ML estimates:

At the ML-HSE level, interstitial H in CdGeAs2 (space group I-42d) (remark: further charges may be stable) shows a (0/1+) thermodynamic transition level above the valence band edge of 0.5 eV.